These calculated values have been blurred a little, so none is exact.

In this work, the E_b (positive means attraction) for neutral pair from neutral constituents for the Pt–Sb complex (Pt_Si–Sb_Si) in c-silicon at the approximate HSE06 level is about 1.04 eV.
Using approximate HSE06, we find that the metastable (1+/0) level's depth below the conduction band minimum for F on O's site next to F on O's site in alpha-Al2O3 (R-3c) is 1.6 eV.
With exchange and correlation described by approximate r2SCAN, the segregation energy from bulk Si for gallium occupying Ge or Si lattice sites at the interface of Si0.75Ge0.25 on (001)-oriented silicon (2D concentration of 0.84×10¹⁴ atoms per cm²) (remark: the alloy is an ordered stand-in) is about -0.10 eV.
The short answer is that the approximate HSE06 E_b (positive means attraction) for Fermi level at the host's own trapped hole's level for the N–S complex (N_O–S_O) in β-gallium(III) oxide (remark: N_O–S_O(+5) may not be converged; the host may rearrange around N_O–S_O(+5); S_O(+4) may not be converged; the host may rearrange around S_O(+4)) is about -1.69 eV.
System: Pd migration by the vacancy mechanism in Mo (Im-3m, bcc, on Mo's site, paired with a vacancy of Mo); functional: approximate r2SCAN; energy of the highest-lying transition state in which the impurity atom moves: 0.76 eV.
For the Si–vacancy complex (Si_Al–V_As) in zincblende aluminum arsenide (F-43m, No. 216) (remark: Si_Al–v_As can rearrange into a lower defect), the E_b (positive means attraction) for Si_Al^1+ + V_As^1- -> (Si_Al–V_As)^0 expected from approximate HSE06 is 0.70 eV.
The approximate HSE06 value of the E(impurity in Si0.5Ge0.5) − E(impurity in Si) for the Si0.5Ge0.5/Si(001) heterojunction with Cl incorporated interstitially at the interface (2D concentration of 1.69×10¹⁴ atoms per cm²) (remark: the alloy is an ordered stand-in) is -0.2 eV.
For interstitial fluorine at the interface of germanium grown on (110)-oriented silicon (2D concentration of 1.59×10¹⁴ atoms per cm²), we find the approximate HSE06 energy difference, interstitial in the Ge interior minus principal interface site to be 0.1 eV.
According to approximate HSE06, the metastable (1+/0) level relative to the valence band maximum for the Hf–vacancy complex (Hf_In–V_Ga) in InGaZnO4 (IGZO) (P2/m, No. 10, chemically ordered alloy) (remark: the host may rearrange around Hf_In–v_Ga(+1); Hf_In–v_Ga can rearrange into a lower defect) equals 1.30 eV.
When Cu migration by the interstitial mechanism in Ga2O3 (C2/m, β-phase, charge +1) is treated with approximate r2SCAN, the migration energy along [0 1 0] is about 0.08 eV.
Result for F on O's site next to N on O's site in hexagonal La2O3 (P-3m1) (remark: F_O–N_O(+3) has rearranged away from the named sites; the host may rearrange around F_O–N_O(+3)), approximate HSE06 level, metastable (4+/3+) level's depth below the conduction band minimum: about 3.9 eV.
